Machine-learning estimates, not calculations

Within estimated r²SCAN+rVV10, GaP(110) on a MgSe2(110) substrate is found to have an ideal work of separation of 0.9 J m-2.
hexagonal GaN(10-10) on an Al4CO4(110) substrate was studied in estimated r²SCAN+rVV10, where its ideal work of separation equals 1.5 J m-2.